Formula & Space group & Theory & Largest thickness-shear coupling k² [%] \\
\hline
Y6In2SiS14 & P3 & ML-DFT (r2SCAN) & 27 \\
CsCrP$_2$S$_7$ & C2 & ML-r²SCAN and HSE06 & 2 \\